Approximate values from a learned model for possibly hypothetical materials (not first-principles results):

formula	space group	system	functional	result
Ag10Ge3S11	P-1	300 K	ML-r²SCAN+rVV10	isotopically pure lattice thermal conductivity 0.272 W/(m K)
WAs2Te2	R3m	-	ML-r²SCAN+rVV10	mean lattice thermal conductivity with one isotope of each element at 300 K by the Boltzmann equation in r2SCAN 15.2 W/(m K)
KCu3Te4Br8	P3m1	-	ML-r²SCAN+rVV10	mean lattice thermal conductivity with one isotope of each element at 300 K by the Boltzmann equation in r2SCAN 0.37 W/(m K)
CsLuS2	P63/mmc	-	ML-r2SCAN	mean lattice thermal conductivity with one isotope of each element at 300 K by the Boltzmann equation in r2SCAN 4.1 W/(m K)
TlGaSe2	P6_3/mmc	-	ML-r²SCAN+rVV10	mean lattice thermal conductivity with one isotope of each element at 300 K by the Boltzmann equation in r2SCAN 0.94 W/(m K)
Sr2SnS4	Amm2	-	ML-r2SCAN	mean lattice thermal conductivity with one isotope of each element at 300 K by the Boltzmann equation in r2SCAN 0.80 W/(m K)
Sr3AcInO6	R-3c	at 300 K	ML-r²SCAN+U	isotopically pure lattice thermal conductivity 2.78 W/(m K)
CuBe4O5	P-4m2	300 K	ML-r²SCAN+U	isotopically pure lattice thermal conductivity 47 W/(m K)